Rough figures, taken from calculations and perturbed at random.

If approximate HSE06 is used for the (V_Si + V_N) complex in beta-Si3N4, the resulting transition level below conduction band (-1/-3) is 3.60 eV.
The approximate HSE06 functional places the transition level below conduction band (+1/0) for the (Mg_Al + Ge_Al) complex in wurtzite AlN (P6_3mc) at about 5.66 eV.
The approximate PBE0 prediction for the transition level below conduction band (0/-2) of the (H_i + H_i) complex in rhombohedral AlLaO3 (remark: at or just beyond a band edge in HSE06) is -0.10 eV.
Modelling the (V_Ga + N_P) complex in zinc-blende GaP (remark: N_P–v_Ga can rearrange into a lower defect) with approximate HSE06, one finds that the transition level below conduction band (0/-1) is 2.18 eV.
Entry for Al on Ge's site next to As on Ge's site in rutile GeO2 (P42/mnm) (remark: at or just beyond a band edge in HSE06): approximate HSE06 transition level below conduction band (0/-2) = about -0.06 eV.
The value we adopt for the approximate HSE06 transition level below conduction band (-2/-3) of Si vacancy in 4H-SiC (P63mc) (remark: v_Si can rearrange into a lower defect) is 0.73 eV.
The approximate HSE06 functional places the transition level below conduction band (+7/+5) for the (Li_i + S_O) complex in baddeleyite-type HfO2 (remark: S_O–Li_i(+7) may not be converged; S_O–Li_i(+5) may not be converged; the host may rearrange around S_O–Li_i(+7); a level of S_O–Li_i may be missing) at about 4.49 eV.
The approximate HSE06 transition level below conduction band (+2/0) for the (V_As + Be_Ga) complex in CuAu-I ordered GaInAs2 (an ordered alloy) is 0.9 eV.
Here the transition level below conduction band (+1/0) for the (P_Si + B_Si) complex in β-Si3N4 is given by approximate HSE06 as about 5.76 eV.
If you need the transition level below conduction band (+3/+2) for the (V_O + Si_Sc) complex in cubic Sc2O3, approximate HSE06 gives about 1.77 eV.
With exchange and correlation described by approximate HSE06, the transition level below conduction band (-1/-2) for the (V_Si + Al_Si) complex in 4H-SiC (P6_3mc) (remark: Al_Si–v_Si(-1) can rearrange into a lower defect; Al_Si–v_Si can rearrange into a lower defect) is about 1.30 eV.
Density functional theory with approximate HSE06 puts the transition level below conduction band (0/-1) for the (V_O + N_O) complex in baddeleyite (ZrO2) at about 1.05 eV.
For the transition level below conduction band (+2/0) for As on Si's site next to interstitial F in 4H-SiC (P63mc), the approximate HSE06 value is about 2.2 eV.
Going by approximate HSE06, the transition level below conduction band (0/-2) for the (F_i + Al_Si) complex in 4H-SiC should be 1.7 eV.
